Estimated by a model fitted to DFT

theta-aluminum oxide, interstitial N atom paired with an interstitial Be atom / surrogate HSE (remark: shallow levels aren't counted) / (+1/-1) charge transition level above the VBM: 5.73 eV